Machine-learning estimates, not calculations

P213 RhSi(100) on R-3m AgScO2(01-12) by ML-estimated r²SCAN+rVV10 (remark: this method failed a lab check: work of separation) -> W_sep 1.64 J m-2